All values below are estimates from a machine-learned model of what the named method would give, not calculations or measurements. Some random noise has been added.

The ML-r2SCAN result for the bulk-to-interface segregation energy of one In atom in place of a host Si atom at the interface of amorphous Dy0.9Si0.1O1.55 on SiGe(001) (remark: an idealized interface; a learned potential made the glass) is -0.3 eV.
In the case of the nearest-neighbour configuration of a single Pt atom replacing Ge and a single Nb interstitial in germanium, the defect-pair binding energy (all species neutral, positive for attraction) from ML-HSE06 is 1.69 eV.
The ML-r2SCAN value of the relaxed film-substrate work of separation for In(101)/ZrO2(101) (tetragonal zirconia structure) with 2.6e14 atoms/cm² of O between film and substrate (remark: not checked against measurements) is 0.9 J/m².
The short answer is that the ML-HSE06 pairwise binding energy for zinc-blende InP with one W atom in place of a host In atom sitting right next to a single Ti interstitial (remark: all defects neutral) is about 1.3 eV.
For the neutral-pair binding energy (positive when the pair is more stable than its separate neutral parts) of SiGe (F-43m) containing a single Y atom replacing Ge and a single Cr atom replacing Ge as nearest neighbours, ML-HSE06 yields 1.15 eV.
With exchange and correlation described by ML-HSE06, the binding energy (separated minus paired, all defects neutral) for Cl at an interstitial site adjacent to interstitial B in BN (F-43m) is 2.7 eV.
Going by ML-HSE06, the binding energy (neutral pair relative to its separate neutral parts, positive if bound) for a pair of adjacent defects in CeO2 comprising an extra Co atom between lattice sites and interstitial Ti should be 0.86 eV.
Using ML-r2SCAN, we find that the interfacial work of separation (both surfaces relaxed, impurity retained by the one that binds it more strongly) for a film of Rh(001) on Ga2O3(11-20) (corundum structure) with O impurities at 1.4e15 cm⁻² at the interface (remark: not checked against measurements) is 0.2 J/m².
Property: relaxed work of separation (cost per unit area of detaching the film, with the impurity on the more favourable face); system: Pd(111) bonded to Si3N4(10-10) (β-silicon nitride structure) with 13.6 atoms/nm² of B in between (remark: this method failed its lab check); ML-r2SCAN+rVV10 value: about 2.9 J/m².
Within ML-HSE06, the neutral-state binding energy for the first-neighbour pair formed by interstitial B and an extra Cr atom between lattice sites in germanium comes to 2.0 eV.
The ML-HSE06 value of the defect-defect binding energy for substitutional Si on the O site immediately neighbouring the Cl-on-O substitution in Y2O3 (Ia-3) (remark: all defects neutral) is 3.0 eV.
We consider bulk hexagonal BN with the N vacancy sitting right next to one Ca atom in place of a host B atom, for which the ML-HSE06 defect binding energy (pair and separate parts all uncharged, positive means bound) is 6.12 eV.
